Rough figures, taken from calculations and perturbed at random

With approximate HSE06, we obtain for the first-neighbour pair formed by Be occupying one C site and an empty C lattice site in cubic diamond (C) a binding energy when E_F lies at mid-gap of 3.3 eV.
With approximate HSE06, we obtain for a nearest-neighbor pair of a boron atom occupying a carbon site and a boron atom occupying a carbon site in 3C-SiC a binding energy at E_F = the valence band's top of 1.36 eV.
Calculations on La on Ca's site next to interstitial F in α-CaF2 with approximate HSE06 yield a stabilization energy of the pair in La_Ca(+1) + F_i(0) → La_Ca–F_i(+1) of 0.29 eV.
With approximate HSE06, we obtain for substitutional N on the O site immediately neighbouring Mg on the Zr sublattice in monoclinic ZrO2 a binding energy (attraction positive) for Mg_Zr(-2) + N_O(+4) → Mg_Zr–N_O(+2) of 2.75 eV.
Calculations on Zn on the Al site next to the Al vacancy in 2H-AlN with approximate HSE06 (remark: Zn_Al–v_Al can rearrange into a lower defect; v_Al can rearrange into a lower defect) yield an association energy for Zn_Al(-1) + v_Al(+1) → Zn_Al–v_Al(0) of 0.3 eV.
Calculations on a complex of phosphorus at a silicon site and a silicon vacancy in HfSiO4 in I41/amd with approximate HSE06 (remark: P_Si–v_Si(-5) has rearranged away from the named sites; P_Si–v_Si(-5) may not be converged; P_Si–v_Si can rearrange into a lower defect; v_Si(-4) may not be converged; v_Si can rearrange into a lower defect) yield a defect-pair binding energy for P_Si(-1) + v_Si(-4) → P_Si–v_Si(-5) of -0.74 eV.
Calculations on substitutional W on the Hf sublattice paired with a missing O atom in monoclinic HfO2 in P21/c with approximate HSE06 yield a binding energy of the complex formed via W_Hf(+2) + v_O(+2) → W_Hf–v_O(+4) of -0.79 eV.
With approximate HSE06, we obtain for the Ge_Ga-Mg_Ga pair in wurtzite GaN an equilibrium binding energy at the valence band's top of 0.12 eV.
With approximate HSE06, we obtain for substitutional F on the O site and Y at a site normally held by Al on neighbouring sites in α-Al2O3 in R-3c a reaction energy gain for F_O(+1) + Y_Al(0) → F_O–Y_Al(+1) of -0.02 eV.
Calculations on substitutional B on the Mg site and F on the O sublattice side by side in rock-salt MgO with approximate HSE06 (remark: B_Mg–F_O can rearrange into a lower defect) yield a binding energy for E_F pinned at mid-gap of 0.19 eV.
With approximate HSE06, we obtain for the nearest-neighbour pair of a vacancy on the As sublattice and one C atom in place of a host As atom in zinc-blende BAs (remark: C_As–v_As(0) can rearrange into a lower defect; v_As(0) can rearrange into a lower defect) a binding energy with pair and constituents neutral of 1.79 eV.
Calculations on substitutional Ga on the As sublattice paired with Sn at a Ga site in zinc-blende GaAs with approximate HSE06 (remark: Ga_As–Sn_Ga(-1) can rearrange into a lower defect) yield a pair binding energy (Ga_As(-2) + Sn_Ga(+1) → Ga_As–Sn_Ga(-1)) of 1.3 eV.
Calculations on a nearest-neighbor pair of nitrogen replacing an oxygen atom and beryllium replacing a gallium atom in β-Ga2O3 with approximate HSE06 (remark: Be_Ga–N_O(+1) is lower with its parts further apart) yield a pair binding energy (Be_Ga(-1) + N_O(+2) → Be_Ga–N_O(+1)) of 1.35 eV.
Calculations on the nearest-neighbour pair of Al occupying one Si site and Al at a site normally held by Si in β-Si3N4 in P63/m with approximate HSE06 yield a binding energy of the pair in charge state -1 of 0.3 eV.
Calculations on the O_N-H_i complex in bulk hexagonal BN with approximate HSE06 (remark: O_N–H_i(+2) is lower with its parts further apart) yield an energy gain upon O_N(+1) + H_i(+1) → O_N–H_i(+2) of -2.42 eV.
With approximate HSE06, we obtain for a complex of Ca replacing an Y atom and Ca on the Y site in bixbyite Y2O3 a complex binding energy with E_F at mid-gap of -0.41 eV.
With approximate HSE06, we obtain for a vacancy on the S site beside a missing S atom in 2H-WS2 in P63/mmc (remark: v_S–v_S(-2) has its parts in two layers) a binding energy (positive if they attract) (v_S(-1) + v_S(-1) → v_S–v_S(-2)) of -0.56 eV.
With approximate HSE06, we obtain for an interstitial H atom next to the O vacancy in anatase TiO2 a pair binding energy at total charge +3 of 0.41 eV.
With approximate HSE06, we obtain for an extra, interstitial hydrogen atom paired with a hydrogen atom at an interstitial site in zinc-blende GaSb in F-43m (remark: the host may rearrange around H_i(-1)) a complex binding energy with E_F at the conduction band's bottom of 1.74 eV.
Calculations on a vacant O site next to the Hf-on-In substitution in InGaZnO4 in P2/m (an ordered alloy) with approximate HSE06 yield a binding energy, neutral complex from neutral partners of -0.29 eV.
Calculations on a nearest-neighbor pair of interstitial F and a Sb_Ge substitution in germanium with approximate HSE06 yield a binding energy (attraction positive) for Sb_Ge(+1) + F_i(-1) → Sb_Ge–F_i(0) of 0.65 eV.
Calculations on In at a site normally held by Zn with one Al atom in place of a host Zn atom as its nearest neighbour in wurtzite ZnO with approximate HSE06 yield a binding energy (positive if they attract) (Al_Zn(+1) + In_Zn(+1) → Al_Zn–In_Zn(+2)) of -0.56 eV.
Calculations on Ca on La's site next to Sr on La's site in rhombohedral LaAlO3 with approximate HSE06 yield a stabilization energy of the pair in Ca_La(+1) + Sr_La(0) → Ca_La–Sr_La(+1) of 0.42 eV.
With approximate HSE06, we obtain for a nearest-neighbor pair of a V_Zr vacancy and P in place of one Si atom in ZrSiO4 in I41/amd (remark: P_Si–v_Zr can rearrange into a lower defect) an association energy for P_Si(+1) + v_Zr(-2) → P_Si–v_Zr(-1) of 1.07 eV.
Calculations on a missing S atom beside a missing Mo atom in molybdenite (MoS2) in P63/mmc with approximate HSE06 (remark: a lower state of v_Mo–v_S(-1) may be missing) yield a binding energy when E_F lies at mid-gap of 2.43 eV.
Calculations on the Hf_In substitutional defect directly beside the Hf-on-In substitution in bixbyite In2O3 with approximate HSE06 yield a binding energy in the neutral charge state of -0.55 eV.
With approximate HSE06, we obtain for Cu at an interstitial site paired with Ga on the Si sublattice at nearest-neighbour distance in silicon a binding energy (positive if they attract) (Fermi level at mid-gap) of 0.72 eV.
With approximate HSE06, we obtain for one Al atom in place of a host Zr atom immediately neighbouring the W-on-Hf substitution in Hf0.5Zr0.5O2 in hafnia's polar orthorhombic form, with Hf and Zr in alternate (001) planes a binding energy (positive if they attract) (Al_Zr(-1) + W_Hf(+1) → Al_Zr–W_Hf(0)) of 0.47 eV.
Calculations on the nearest-neighbour configuration of the B-on-Be substitution and one B atom in place of a host Be atom in wurtzite BeO with approximate HSE06 (remark: the host may rearrange around B_Be–B_Be(-4); B_Be–B_Be(-4) may not be converged) yield an energy released by the reaction B_Be(-3) + B_Be(-1) → B_Be–B_Be(-4) of 3.09 eV.
With approximate HSE06, we obtain for Mg on Si's site next to interstitial H in alpha-quartz SiO2 in P3221 (remark: the host may rearrange around Mg_Si–H_i(+2); the host may rearrange around Mg_Si(+1); a lower state of Mg_Si(+1) may be missing) a binding energy (positive if they attract) (Mg_Si(+1) + H_i(+1) → Mg_Si–H_i(+2)) of 1.28 eV.
Calculations on Cl on Se's site next to a vacancy of W in bulk 2H-WSe2 with approximate HSE06 yield a pair binding energy at total charge -1 of 1.97 eV.
Calculations on a Ga_Cd substitution next to a H atom at an interstitial site in zinc-blende CdTe in F-43m with approximate HSE06 yield a fixed-charge binding energy (q = 0) of 0.65 eV.